Estimates, from a fitted model

Columns: ML-estimated room-temperature thermal conductivity [W/(m K)]; ML-estimated volume modulus [GPa]; ML-estimated temperature of fusion [K]; ML-estimated θ_D [K]; ML-estimated enthalpy of formation [eV/atom]
La0.85Nd0.15Te [Fm-3m] | 13.6 57 2052 176 -1.8
SrAuS2 | 1.58 43.3 1223 185 -1.2
Cu3NbS3.95Se0.05 | 3.86 43.0 1419 289 -0.71
AlPrS3 | 1.40 83 1522 352 -1.9
K2ZrSnS4 | 1.02 36.0 1270 258 -1.4
Au2Cl8I6K2Sn3 | 0.390 12.7 512 116 -0.9
V0.85Fe0.15O1.01 | 4.88 180 2046 562 -2.2
Mn3Si2S6 | 2.93 42.8 1317 287 -0.9